Neural-network predictions for real and hypothetical materials (not first-principles results).

When triclinic Ca2ZrTiGe2O10 (P-1, triclinic) is calculated with ML-r2SCAN meta-GGA, the electronic permittivity is 3.95.

We ran ML-HSE06 hybrid DFT on tetragonal BaAg2SnS4 (I-42m, tetragonal) and found that its electronic permittivity is 5.76.

We ran ML-r2SCAN meta-GGA on monoclinic InIr2O6 (P21/m, monoclinic) and found that its electronic permittivity is 18.1.

We ran ML-HSE06 hybrid DFT on orthorhombic Zr2SiN4 (Pnma, orthorhombic) and found that its electronic permittivity is 6.68.

We ran ML-r2SCANh on orthorhombic Ag2Ga2Se3O (Pmmm, orthorhombic) and found that its electronic permittivity is 6.29.

When hexagonal YEr2In3O9 (P-6, hexagonal) is calculated with ML-r2SCAN meta-GGA, the electronic permittivity is 4.23.

We ran ML-HSE06 hybrid DFT on orthorhombic PdP2O6 (Pmna, orthorhombic) and found that its electronic permittivity is 2.82.

We ran ML-HSE06 hybrid DFT on orthorhombic GdSc2SbO8 (Cmmm, orthorhombic) and found that its electronic permittivity is 4.25.

When monoclinic Sr2MoO4 (P21/c, monoclinic) is calculated with ML-HSE06 hybrid DFT, the electronic permittivity is 4.42.

When cubic Ag6O(CrO4)2 (Fm-3m, cubic) is calculated with ML-r2SCAN meta-GGA, the electronic permittivity by r2SCAN is 6.65.

When monoclinic Y2BeSi2O8 (P2/c, monoclinic) is calculated with ML-HSE06 hybrid DFT, the electronic permittivity is 3.08.

When triclinic AgS2O6Cl2 (P-1, triclinic) is calculated with ML-r2SCAN0, the electronic permittivity is 3.02.

When monoclinic MgCdMo2F12 (P2/m, monoclinic) is calculated with ML-r2SCAN meta-GGA, the electronic permittivity by r2SCAN is 2.38.

We ran ML-r2SCAN+U on trirutile Cr2TeO6 and found that its electronic permittivity is 5.02.

When Mg32TeSe25S6 (R3m) is calculated with ML-HSE06, on the structure from r2SCAN, the electronic permittivity in HSE06 is 4.19.

We ran ML-r2SCAN and HSE06 on trigonal LaAlIrO6 (P-31c, trigonal) and found that its electronic permittivity is 5.28.

We ran ML-HSE06 hybrid DFT on orthorhombic MgBr2 (Ibam, orthorhombic) and found that its electronic permittivity is 2.88.

We ran ML-HSE06 hybrid DFT on monoclinic Na2MgTiPbO6 (C2/c, monoclinic) and found that its electronic permittivity is 3.80.

When monoclinic Ag2Cd2InV3O12 (Cc, monoclinic) is calculated with ML-HSE06 hybrid DFT, the electronic permittivity is 4.10.

We ran ML-r2SCAN and r2SCAN+rVV10 on monoclinic Si2Te3Se (Cm, monoclinic) and found that its electronic permittivity is 6.33.

When cubic LiSnB3 (Pa-3, cubic) is calculated with ML-r2SCAN meta-GGA, the electronic permittivity by r2SCAN is 9.9.

We ran ML-r2SCAN and r2SCAN+rVV10 on ZnGaH8Se2N4 (P21) and found that its electronic permittivity is 3.61.

We ran ML-r2SCAN meta-GGA on tetragonal Cu2MgSiTe4 (I-42m, tetragonal) and found that its electronic permittivity by r2SCAN is 9.3.

We ran ML-HSE06 hybrid DFT on monoclinic Ba3RaInGa3Sb4O4 (P21/c, monoclinic) and found that its electronic permittivity is 8.3.